Calculated results with some random noise added

## 2H-WS$_2$ (P6$_3$/mmc), $\mathrm{C_{S}}$-$\mathrm{C_{S}}$ associate
approximate HSE06 results
binding energy (positive if they attract) (between neutral defects): 0.82 eV

## alpha-quartz SiO$_2$, $\mathrm{B_{Si}}$-$\mathrm{Hf_{Si}}$ associate
approximate HSE06 results
binding energy (positive if they attract) (B_Si(0) + Hf_Si(0) → B_Si–Hf_Si(0)): 0.02 eV

## HfZrO4 (Pc), Sc on Hf's site next to interstitial H, an ordered alloy
approximate HSE06 results
remark: the host may rearrange around Sc_Hf(+1)
binding energy (positive if they attract) (Fermi level at the host's own trapped hole's level): 0 eV

## C (Fd-3m), $\mathrm{Al_{C}}$-$\mathrm{Sn_{C}}$ associate
approximate HSE06 results
binding energy (positive if they attract) (Al_C(+1) + Sn_C(0) → Al_C–Sn_C(+1)): 3.85 eV

## theta-Al$_2$O$_3$ (C2/m), $\mathrm{Ga_{Al}}$-$\mathrm{Si_{Al}}$ associate
approximate HSE06 results
binding energy (positive if they attract) (Ga_Al(0) + Si_Al(-1) → Ga_Al–Si_Al(-1)): 0.49 eV

## c-Si, $\mathrm{Au_{Si}}$-$\mathrm{Si_{i}}$ associate
approximate HSE06 results
binding energy (positive if they attract) (Au_Si(-1) + Si_i(0) → Au_Si–Si_i(-1)): 2.88 eV

## monoclinic HfO2 (P21/c), Sr on Hf's site next to W on Hf's site
approximate HSE06 results
binding energy (positive if they attract) (Sr_Hf(-2) + W_Hf(+2) → Sr_Hf–W_Hf(0)): 1.39 eV

## cubic In$_2$O$_3$, $\mathrm{Ge_{In}}$-$\mathrm{Si_{In}}$ associate
approximate HSE06 results
binding energy (positive if they attract) (Fermi level at the host's own trapped hole's level): -0.02 eV

## zinc-blende GaP (F-43m), Zn on Ga's site next to interstitial H
approximate HSE06 results
binding energy (positive if they attract) (between neutral defects): 2.88 eV

## m-ZrO$_2$, $\mathrm{Si_{Zr}}$-$\mathrm{V_{Zr}}$ associate
approximate HSE06 results
remark: Si_Zr–v_Zr(-4) may not be converged; v_Zr can rearrange into a lower defect
binding energy (positive if they attract) (Si_Zr(0) + v_Zr(-4) → Si_Zr–v_Zr(-4)): 1.71 eV

## 3C-SiC (F-43m), O on C's site next to a vacancy of C
approximate HSE06 results
binding energy (positive if they attract) (O_C(+2) + v_C(+2) → O_C–v_C(+4)): -1.52 eV

## rhombohedral perovskite AlLaO$_3$, $\mathrm{F_{O}}$-$\mathrm{Si_{Al}}$ associate
approximate HSE06 results
binding energy (positive if they attract) (Fermi level at the conduction band's bottom): -0.44 eV

## wurtzite GaN, $\mathrm{Be_{Ga}}$-$\mathrm{Fe_{Ga}}$ associate
approximate HSE06 results
binding energy (positive if they attract) (Be_Ga(0) + Fe_Ga(0) + h⁺ → Be_Ga–Fe_Ga(+1)): 0.01 eV

## beta-Si$_3$N$_4$ (P6$_3$/m), $\mathrm{Al_{Si}}$-$\mathrm{Ge_{Si}}$ associate
approximate HSE06 results
remark: Al_Si–Ge_Si(-3) has rearranged away from the named sites; some electrons of Al_Si–Ge_Si(-3) may be the host's own
binding energy (positive if they attract) (Al_Si(-1) + Ge_Si(-2) → Al_Si–Ge_Si(-3)): -0.59 eV

## zinc-blende GaAs, $\mathrm{B_{Ga}}$-$\mathrm{Sn_{Ga}}$ associate
approximate HSE06 results
binding energy (positive if they attract) (between neutral defects): 0.08 eV

## cubic Y2O3 (Ia-3), Ca on Y's site next to a vacancy of Y
approximate HSE06 results
remark: Ca_Y–v_Y(+2) can rearrange into a lower defect; the host may rearrange around Ca_Y–v_Y(+2); the host may rearrange around Ca_Y(+1); the host may rearrange around v_Y(+2); a lower state of v_Y(+2) may be missing
binding energy (positive if they attract) (Fermi level at the host's own trapped hole's level): 0.58 eV

## alpha-Ge, $\mathrm{C_{Ge}}$-$\mathrm{N_{Ge}}$ associate
approximate HSE06 results
binding energy (positive if they attract) (C_Ge(0) + N_Ge(-1) → C_Ge–N_Ge(-1)): 0.67 eV

## beta-Ga$_2$O$_3$, $\mathrm{F_{O}}$-$\mathrm{Ti_{Ga}}$ associate
approximate HSE06 results
binding energy (positive if they attract) (F_O(+1) + Ti_Ga(0) → F_O–Ti_Ga(+1)): 0.14 eV

## wurtzite ZnO (P6$_3$mc), $\mathrm{Cu_{Zn}}$-$\mathrm{N_{O}}$ associate
approximate HSE06 results
remark: the host may rearrange around N_O(+3)
binding energy (positive if they attract) (Fermi level at the valence band's top): 0.91 eV

## zinc-blende Si$_{0.5}$Ge$_{0.5}$, $\mathrm{Sn_{Ge}}$-$\mathrm{V_{Si}}$ associate, modeled as an ordered alloy
approximate HSE06 results
remark: Sn_Ge(0) can rearrange into a lower defect
binding energy (positive if they attract) (Sn_Ge(0) + v_Si(0) → Sn_Ge–v_Si(0)): 0.68 eV